Machine-learning estimates, not calculations

| compound | functional | remark | result |
|---|---|---|---|
| Pm-3m Fe4N(100) on Fd-3m LaRu2(110) | surrogate r2SCAN+rVV10 | - | separation work 4.42 J m-2 |
| film of ZnSiAs2(101) (I-42d) on BiCuS2(001) (Pnma) | surrogate r2SCAN+rVV10 | - | separation work 0.37 J m-2 |
| R-3m RbTmS2(10-11) on P4/mmm K2PtCl4(111) | surrogate r2SCAN+rVV10 | - | separation work 0.54 J m-2 |
| film of NiMnSb(100) (F-43m) on VB(111) (Cmcm) | surrogate r2SCAN+rVV10 | - | separation work 3.7 J m-2 |
| film of Rb2PtCl6(110) (Fm-3m) on SrH2(100) (Pnma) | surrogate r2SCAN+rVV10 | - | separation work 0.37 J m-2 |
| film of Sr(10-10) (P63/mmc) on CuGaO2(01-12) (R-3m) | surrogate r2SCAN+rVV10 | this method failed a lab check: work of separation | separation work 1.66 J m-2 |
| film of NiGe(101) (Pnma) on Sb2TeSe2(0001) (R3m) | surrogate r2SCAN+rVV10 | this method failed a lab check: work of separation | separation work 1 J m-2 |
| film of BeSe(111)A (F-43m) on K3Bi(10-10) (P63/mmc) | surrogate r2SCAN+rVV10 | - | separation work 0.6 J m-2 |
| film of Pd2B(101) (Pnnm) on NdB6(111) (Pm-3m) | surrogate r2SCAN+rVV10 | - | separation work 2.17 J m-2 |
| Si-terminated A15-structured V3Si(111)–Au(111) interface | surrogate r2SCAN+rVV10 | this method has passed no lab check, and failed one on pairs that react | ideal work of separation (W_sep) 2.89 J m-2 |
| film of Ni2Ge(100) (Pnma) on LuRh2(110) (Fd-3m) | surrogate r2SCAN+rVV10 | - | separation work 3.46 J m-2 |
| film of Pd3Sn(100) (Pm-3m) on Zr5Al3C(10-10) (P63/mcm) | surrogate r2SCAN+rVV10 | - | separation work 4.58 J m-2 |
| R-3m PdCoO2(01-15) on Pbcm PbO(100) | surrogate r2SCAN+rVV10 | this method failed a lab check: work of separation | separation work 1.03 J m-2 |
| Y(0001) on HfGeO4(001) (scheelite structure) | surrogate r2SCAN+rVV10 | this method failed a lab check: a work of adhesion's change between two substrates | ideal work of separation (W_sep) 3.65 J m-2 |
| film of Pd(110) (Fm-3m) on TaRu(101) (P4/mmm) | surrogate r2SCAN+rVV10 | - | separation work 4.71 J m-2 |
| P6/mmm ZrB2(11-20) on P-421m AgYTe2(101) | surrogate r2SCAN+rVV10 | this method failed a lab check: work of separation | separation work 1.7 J m-2 |
| film of TiAl3(001) (I4/mmm) on ZnS(100) (F-43m) | surrogate r2SCAN+rVV10 | this method failed a lab check: work of separation | separation work 2.11 J m-2 |
| film of RbLuO2(0001) (R-3m) on Ca3SiO(110) (Pnma) | surrogate r2SCAN+rVV10 | - | separation work 0.24 J m-2 |
| film of Rh(100) (Fm-3m) on K2Se(111) (Fm-3m) | surrogate r2SCAN+rVV10 | this method failed a lab check: work of separation | separation work 1.04 J m-2 |
| I4/mmm In(101) on Pm-3m BaMoO3(110) | surrogate r2SCAN+rVV10 | - | separation work 0.79 J m-2 |
| film of CuSe2(101) (Pnnm) on BaCeO3(010) (Pnma) | surrogate r2SCAN+rVV10 | this method failed a lab check: work of separation | separation work 0.79 J m-2 |
| film of CsICl2(12-32) (R-3m) on VFeSb(110) (F-43m) | surrogate r2SCAN+rVV10 | - | separation work 1.61 J m-2 |
| film of Nb3Pt(100) (Pm-3n) on HfO2(010) (Pbca) | surrogate r2SCAN+rVV10 | this method failed a lab check: work of separation | separation work 2.84 J m-2 |
| film of Lu(10-10) (P63/mmc) on Si2N2O(110) (Cmc21) | surrogate r2SCAN+rVV10 | this method failed a lab check: work of separation | separation work 2.91 J m-2 |